# Estimates from a network trained on simulations

Formula; Symmetry; Method; Im ε_inter at ħω = 5 eV
Sr2Ru4Au3Sn; P-4m2; ML-r²SCAN; 5.80
Sc3ZnN; Cmcm; ML-r²SCAN; 7.29
ZrRu2In; P4/mmm; ML-r²SCAN; 13.4
Sr2Ag4SnGe3; P-4m2; ML-r²SCAN; 5.87